Estimates, from a fitted model

Each compound, then its ML-estimated modulus of rigidity [GPa]
MnTi₆GeC₄: 120
SiNi2S4: 40
Im-3m W0.98Ni0.01Ru0.0001Fe0.0099: 150
TaYbF₈: 27
Mg0.8Al0.1Pt0.04Li0.06B2: 110
hexagonal NaCaSb (#194): 23
Al2VCoSn4Pt3: 51
Au₂ZnMgO₄: 55